# ML estimates for materials that may not exist (not first-principles results)

With ML-r²SCAN, we obtain for the (110) surface of NiMn₂NaO₆ (Cmcm, No. 63) a surface energy of 0.93 J/m2.